Estimates for ideal, clean interfaces

surrogate r2SCAN+rVV10 run on monoclinic Cu₆Sn₅(100) deposited on cubic RbBr(100) (remark: this method failed a lab check: work of separation) finished: work of separation = 0.35 J/m^2